{"compound": "Fm-3m Cu(111) on P42/mnm HgH2(110)", "method": "ML-r²SCAN+rVV10", "remark": "this method failed a lab check", "ideal work of separation (W_sep) [J/m²]": 1.71}
{"compound": "tin(100)/red lead (100) interface", "method": "ML-r²SCAN+rVV10", "remark": "this method failed a lab check", "ideal work of separation (W_sep) [J/m²]": 0.98}
{"compound": "silver(100)/strontium(10-11) interface", "method": "ML-r²SCAN+rVV10", "remark": "this method failed a lab check", "ideal work of separation (W_sep) [J/m²]": 1.65}
{"compound": "calcium iodide (0001)/rhombohedral germanium telluride (11-20) interface", "method": "ML-r²SCAN+rVV10", "remark": "this method failed a lab check", "ideal work of separation (W_sep) [J/m²]": 0.20}
{"compound": "Pnma YCuS2(100) on R-3m NaScO2(0001)", "method": "ML-r²SCAN+rVV10", "remark": "this method failed a lab check", "ideal work of separation (W_sep) [J/m²]": 0.44}
{"compound": "molybdenum diselenide (0001)/barium telluride (100) interface", "method": "ML-r²SCAN+rVV10", "remark": "this method failed a lab check", "ideal work of separation (W_sep) [J/m²]": 0.33}
{"compound": "YGe(010)/palladium silicide (11-21) interface", "method": "ML-r²SCAN+rVV10", "remark": "this method failed a lab check", "ideal work of separation (W_sep) [J/m²]": 2.42}
{"compound": "titanium disilicide (001) [Fddd]/YNi2(100) interface", "method": "ML-r²SCAN+rVV10", "remark": "this method failed a lab check", "ideal work of separation (W_sep) [J/m²]": 3.58}
{"compound": "iron palladium (001)/gallium phosphate (0001) interface", "method": "ML-r²SCAN+rVV10", "remark": "this method failed a lab check", "ideal work of separation (W_sep) [J/m²]": 2.47}
{"compound": "LuMg(110)/copper(100) interface, coincidence cell 3", "method": "ML-r²SCAN+rVV10", "remark": "this method failed a lab check", "ideal work of separation (W_sep) [J/m²]": 3.01}
{"compound": "ferric oxide (0001)/SiGe(110) interface", "method": "ML-r²SCAN+rVV10", "remark": "this method failed a lab check", "ideal work of separation (W_sep) [J/m²]": 1.75}
{"compound": "molybdenum monoboride (001)/lead sulfide (100) interface", "method": "ML-r²SCAN+rVV10", "remark": "this method failed a lab check", "ideal work of separation (W_sep) [J/m²]": 1.34}
{"compound": "Ti2AlC(0001)/hexaindium heptasulfide (101) interface", "method": "ML-r²SCAN+rVV10", "remark": "this method failed a lab check", "ideal work of separation (W_sep) [J/m²]": 3.46}
{"compound": "lithium(110)/pentamolybdenum trisilicide (110) interface", "method": "ML-r²SCAN+rVV10", "remark": "this method failed a lab check", "ideal work of separation (W_sep) [J/m²]": 2.25}
{"compound": "zinc selenide (100)/orthorhombic strontium zirconate (010) interface, coincidence cell 2", "method": "ML-r²SCAN+rVV10", "remark": "this method failed a lab check", "ideal work of separation (W_sep) [J/m²]": 1.15}
{"compound": "P63/mmc C(0001) on R-3m Bi2Te2S(0001)", "method": "ML-r²SCAN+rVV10", "remark": "this method failed a lab check", "ideal work of separation (W_sep) [J/m²]": 0.28}
{"compound": "CaAg(010)/Cu3VS4(100) interface", "method": "ML-r²SCAN+rVV10", "remark": "this method failed a lab check", "ideal work of separation (W_sep) [J/m²]": 1.45}
{"compound": "thulium oxide (110)/potassium tetrachloropalladate(II) (201) interface, coincidence cell 2", "method": "ML-r²SCAN+rVV10", "remark": "this method failed a lab check", "ideal work of separation (W_sep) [J/m²]": 0.52}
{"compound": "palladium(100)/silicon(110) interface, coincidence cell 3", "method": "ML-r²SCAN+rVV10", "remark": "this method failed a lab check", "ideal work of separation (W_sep) [J/m²]": 4.50}
{"compound": "Nb3Si2(100)/magnesium oxide (100) interface", "method": "ML-r²SCAN+rVV10", "remark": "this method failed a lab check", "ideal work of separation (W_sep) [J/m²]": 1.20}
{"compound": "Pnnm RuAs2(010) on C2221 BaNb2O6(010)", "method": "ML-r²SCAN+rVV10", "remark": "this method failed a lab check", "ideal work of separation (W_sep) [J/m²]": 0.55}
{"compound": "I4/m Ti5Se4(100) on F-43m ZnS(110)", "method": "ML-r²SCAN+rVV10", "remark": "this method failed a lab check", "ideal work of separation (W_sep) [J/m²]": 0.34}
{"compound": "ScPtSb(110)/pentatitanium trisilicide (10-10) interface, coincidence cell 3", "method": "ML-r²SCAN+rVV10", "remark": "this method failed a lab check", "ideal work of separation (W_sep) [J/m²]": 3.06}
{"compound": "zinc fluoride (100)/gallium(III) sulfide (010) interface", "method": "ML-r²SCAN+rVV10", "remark": "this method failed a lab check", "ideal work of separation (W_sep) [J/m²]": 0.75}
{"compound": "silver gallium telluride (110)/MgSe2(110) interface", "method": "ML-r²SCAN+rVV10", "remark": "this method failed a lab check", "ideal work of separation (W_sep) [J/m²]": 0.64}
{"compound": "iridium oxide (100)/xenon(110) interface, coincidence cell 3", "method": "ML-r²SCAN+rVV10", "remark": "this method failed a lab check", "ideal work of separation (W_sep) [J/m²]": 0.24}
{"compound": "I41md TaAs(001) on P-4m2 InGaAs2(100) [zincblende (110)]", "method": "ML-r²SCAN+rVV10", "remark": "this method failed a lab check", "ideal work of separation (W_sep) [J/m²]": 2.87}
{"compound": "I4/mmm Pt2Si(101) on P42/nmc Nb4O5(100)", "method": "ML-r²SCAN+rVV10", "remark": "this method failed a lab check", "ideal work of separation (W_sep) [J/m²]": 2.95}
{"compound": "Pnnm RuP2(101) on Fm-3m Na2S(110), fit 2", "method": "ML-r²SCAN+rVV10", "remark": "this method failed a lab check", "ideal work of separation (W_sep) [J/m²]": 0.86}
{"compound": "Immm V3B4(001) on P3121 Te(10-10)", "method": "ML-r²SCAN+rVV10", "remark": "this method failed a lab check", "ideal work of separation (W_sep) [J/m²]": 3.08}
{"compound": "I-42m Cu2CdSnS4(103) on P63mc AlN(11-20)", "method": "ML-r²SCAN+rVV10", "remark": "this method failed a lab check", "ideal work of separation (W_sep) [J/m²]": 1.05}
{"compound": "hafnium triselenide (10-1)/neodymium phosphate (010) interface", "method": "ML-r²SCAN+rVV10", "remark": "this method failed a lab check", "ideal work of separation (W_sep) [J/m²]": 0.41}